Surrogate-model predictions

formula  theory  remark  work of interfacial separation [J/m^2]
P4/mmm FeNi(001)/I-4 Cu2ZnSnS4(001) interface  surrogate r2SCAN+rVV10  this method failed a lab check: work of separation  2.66
Pnma Ni2Si(001)/I4/mcm W5Si3(101) interface  surrogate r2SCAN+rVV10  -  4.34
P-3m1 Ni2In3(0001)/P6/mmm BaAg5(0001) interface  surrogate r2SCAN+rVV10  -  1.9
I-42d AgAlS2(101)/I-42d CdGeAs2(100) interface  surrogate r2SCAN+rVV10  -  0.81
Pm-3n V3Sb(111)/Fm-3m LaH2(111) interface  surrogate r2SCAN+rVV10  -  2.47
Pm-3m VTc(110) on Fm-3m InTe(100)  surrogate r2SCAN+rVV10  -  2.31
Cmce CoGe2(110)/Fm-3m Ag(111) interface  surrogate r2SCAN+rVV10  -  1.98
Fm-3m YH2(110)/Im-3m Cr(110) interface  surrogate r2SCAN+rVV10  -  1.9
I-42d CdSnAs2(100)/P6_3/mmc YCuO2(11-22) interface  surrogate r2SCAN+rVV10  -  0.89
Pm-3m PdCu3(111) on R-3c Fe2O3(0001)  surrogate r2SCAN+rVV10  this method failed a lab check: work of separation  1.77
I4_1/amd TiO2(101)/R-3 CaPdF6(01-12) interface  surrogate r2SCAN+rVV10  -  0.62
I4/mmm ZrH2(101)/P6_3/mmc Zr(0001) interface  surrogate r2SCAN+rVV10  -  2.78